Fm-3m Ca(111) on F-43m ZnSe(110) was studied in ML-r²SCAN+rVV10 (remark: this method failed a lab check), where its ideal work of separation (W_sep) equals 1.67 J/m². Within ML-r²SCAN+rVV10, an I4/mmm Gd2BiO2(103)/Pmc2_1 ScAlN2(100) [wurtzite (11-20)] junction (remark: this method failed a lab check) is found to have an ideal work of separation (W_sep) of 1.56 J/m². Within ML-HSE, La replacing Cs (La_Cs) in cesium hydroxide (CsOH) (Pnma) (remark: further charges may be stable) is found to have a (0/-1) charge transition level above the VBM of 5.39 eV. the Br4 Cs2 O11(11-22) surface (P6_3) was studied in ML-r²SCAN, where its surface energy equals 0.18 J/m². Within ML-HSE, F on Se's site in Bi2Se3 (Pnma) (remark: further charges may be stable) is found to have a (+1/0) charge transition level above the VBM of 1.49 eV. melt-quenched amorphous As–Te–Se–S (19 at.% As, 13 at.% Te, 62 at.% Se and 6 at.% S) was studied in ML-r²SCAN+D3 (remark: a learned potential made the glass), where its predicted bandgap without tail states equals 1.44 eV. Within an ML model of the study of adsorption in HSE06 (starting from r²SCAN+rVV10's structures), the (102) surface of KMg2InSe4 (I-42m) is found to have an O adsorption energy (HSE06) of 1.44 eV. melt-quenched amorphous zirconium niobium hafnium oxide (Nb/(Zr+Nb+Hf) = 0.32, Hf/(Zr+Nb+Hf) = 0.23) was studied in ML-r²SCAN+rVV10 (remark: a learned potential made the glass), where its mass per unit volume equals 6.06 g/cm^3.